Surrogate-model predictions

wurtzite GaN (space group P63mc), Sb on Ga's site next to interstitial Cl; ML-estimated HSE; association energy for neutral defects (positive if bound): 1.68 eV
monoclinic ZrO2 (space group P21/c), carbon-for-oxygen substitution complexed with a zirconium vacancy defect; surrogate HSE; association energy for C_O³⁺ + Vac_Zr⁴⁻ ⇌ (C_O–Vac_Zr)⁻ (positive if bound): 4.81 eV
diamond cubic Si (space group Fd-3m), Sb on Si's site next to interstitial Mn; ML-HSE; association energy for neutral defects (positive if bound): 0.2 eV
wurtzite ZnO (space group P63mc), gallium-for-zinc substitution complexed with an interstitial chlorine atom; ML-predicted HSE; association energy for neutral defects (positive if bound): -0.65 eV
CuAu-type In0.5Ga0.5As, iron-for-indium substitution complexed with a tin-for-indium substitution, an ordered alloy; estimated HSE; association energy for Fe_In⁻ + Sn_In⁺ ⇌ (Fe_In–Sn_In)⁰ (positive if bound): 0.25 eV
diamond-cubic Ge (space group Fd-3m), Cl on Ge's site next to Ga on Ge's site; surrogate HSE; association energy for Cl_Ge²⁺ + Ga_Ge⁻ ⇌ (Cl_Ge–Ga_Ge)⁺ (positive if bound): 1.2 eV
zinc blende Si0.5Ge0.5, carbon-for-silicon substitution complexed with an oxygen-for-silicon substitution, an ordered alloy; ML-estimated HSE; association energy for C_Si⁰ + O_Si⁻ ⇌ (C_Si–O_Si)⁻ (positive if bound): 0.38 eV
cassiterite (SnO2), phosphorus-for-oxygen substitution complexed with a silicon-for-tin substitution; surrogate HSE; association energy for neutral defects (positive if bound): 0.86 eV